Properties predicted by machine learning for real and hypothetical materials (not simulated directly):

Crystal & Functional & Density ρ [g cm⁻³] \\
\hline
amorphous Sc-Si-O-N (cation ratio Sc:Si = 56:44, N/(N+O) = 0.22) & an ML model of a learned potential & 3.29 \\